Machine-learning estimates, not calculations

Formula, Space group, Case, Functional, Migration barrier [eV]
cubic SiC (carborundum), "F-43m, no. 216", "diffusion of carbon-site hafnium via carbon vacancies, 3C, doubly positive", surrogate HSE, 6.34